Within ML-r²SCAN, a neutral Al vacancy in Mg2PdAl6 (P-3m1) (Al-rich) is found to have a defect formation energy of 0.63 eV.

The neutral point defect v_Ni in VZn2Co3Cu5Ni3 (P4/mmm) (Ni-rich) was studied in ML-r²SCAN, where its defect formation energy equals 1.31 eV.

A neutral O vacancy in La3OS3 (Pnma) (O-rich) was studied in ML-r²SCAN, where its defect formation energy equals 6.27 eV.

Within ML-r²SCAN, the neutral point defect V_O in Sr2Mg3O5 (P-1) (O-rich) is found to have a defect formation energy of 6.58 eV.

The neutral point defect V_Al in Lu6Al2C (Fm-3m) (Al-rich) was studied in ML-r²SCAN, where its defect formation energy equals 3.11 eV.

Within ML-r²SCAN, the neutral point defect V_Zr in YZrIn2 (Pmmm) (Zr-rich) is found to have a defect formation energy of 1.65 eV.

Within ML-r²SCAN, the neutral point defect V_Si in La2SiC (P1) (Si-rich) is found to have a defect formation energy of 1.85 eV.

The neutral point defect V_O in PtMoP2O7 (C2) (O-rich) was studied in ML-r²SCAN+U, where its defect formation energy equals 3.91 eV.

Within ML-r²SCAN+rVV10, the neutral point defect V_S in Pb3Bi2Se2S4 (R-3m) (S-rich) is found to have a defect formation energy of 2.07 eV.

The neutral point defect V_O in Ca2Ni3O8 (C2/m) (O-rich) was studied in ML-r²SCAN+U, where its defect formation energy equals 1.75 eV.

Within ML-r²SCAN, the neutral point defect V_O in K2BaMo2O8 (R-3m) (O-rich) is found to have a defect formation energy of 5.11 eV.

Within ML-r²SCAN, the neutral point defect V_O in HfSiO4 (I41/amd) (O-rich) is found to have a defect formation energy of 6.22 eV.

Within ML-r²SCAN, the neutral point defect V_Sr in SrRhMg (P213) (Sr-rich) is found to have a defect formation energy of 2.60 eV.

The neutral point defect V_Rh in CaRh3Sb4 (P63/m) (Rh-rich) was studied in ML-r²SCAN, where its defect formation energy equals 1.15 eV.

Within ML-r²SCAN, the neutral point defect V_W in Fe3WB7 (Cmcm) (W-rich) is found to have a defect formation energy of 1.72 eV.

The neutral point defect V_P in Ba6PtP2 (C2/m) (P-rich) was studied in ML-r²SCAN, where its defect formation energy equals 2.67 eV.

Within ML-r²SCAN, the neutral point defect V_Pt in Ca2Pt3Al5 (Cmc21) (Pt-rich) is found to have a defect formation energy of 3.08 eV.

Within ML-r²SCAN, the neutral point defect V_Ca in CaAs2 (Pnma) (Ca-rich) is found to have a defect formation energy of 3.74 eV.

The neutral point defect V_Se in K3InSe3 (R3m) (Se-rich) was studied in ML-r²SCAN, where its defect formation energy equals 2.38 eV.

Within ML-r²SCAN, the neutral point defect V_O in CsBa7Te12O38 (R3) (O-rich) is found to have a defect formation energy of 0.56 eV.

Within ML-r²SCAN, the neutral point defect V_Zn in PdZn2Zr (P63/mmc) (Zn-rich) is found to have a defect formation energy of 1.32 eV.

Within ML-r²SCAN, the neutral point defect V_S in Cd4Sc7HfZr4AsS23 (P1) (S-rich) is found to have a defect formation energy of 3.40 eV.

The neutral point defect V_O in MnSc2ZrO6 (Ibca) (O-rich) was studied in ML-r²SCAN+U, where its defect formation energy equals 6.67 eV.

The neutral point defect V_O in tetragonal HfO2 (O-rich) was studied in ML-r²SCAN, where its defect formation energy equals 6.49 eV.

Within ML-r²SCAN+rVV10, the neutral point defect V_Se in KHf4Se8 (R-3m) (Se-rich) is found to have a defect formation energy of 4.05 eV.

The neutral point defect V_Ag in MgTi5Ag6 (C2/m) (Ag-rich) was studied in ML-r²SCAN, where its defect formation energy equals 1.30 eV.

A neutral Mo vacancy in Mo5Ru (P-3m1) (Mo-rich) was studied in ML-r²SCAN, where its defect formation energy equals 2.41 eV.

Within ML-r²SCAN, the neutral point defect V_Se in Li2BaGeSeS3 (Cm) (Se-rich) is found to have a defect formation energy of 2.23 eV.

Within ML-r²SCAN, the neutral point defect V_Mg in Mg2AsN3 (P21/c) (Mg-rich) is found to have a defect formation energy of 6.32 eV.

The neutral point defect v_V in VGeP (C2/m) (V-rich) was studied in ML-r²SCAN, where its defect formation energy equals 2.71 eV.

Within ML-r²SCAN+rVV10, the neutral point defect V_Se in Cd4Se3Te (Pmn21) (Se-rich) is found to have a defect formation energy of 2.87 eV.

The neutral point defect V_Si in Ca4Cu6SiHgTe10 (P3) (Si-rich) was studied in ML-r²SCAN+rVV10, where its defect formation energy equals 1.30 eV.